Values estimated by a neural network for real and hypothetical materials (not calculations):

Calculations on Mg3VN3 (space group Cmcm) with ML-r2SCAN shifted to the HSE06 gap yield a direct-transition absorption coefficient α(589 nm) of 21.7 per μm.